Estimates for ideal, clean interfaces

| Formula | Functional | Remark | Separation work [J m⁻²] |
|---|---|---|---|
| Cr (110) coating on PtSi (011) | estimated r2SCAN+rVV10 | this method has passed no lab check, and failed one on pairs that react | 3.2 |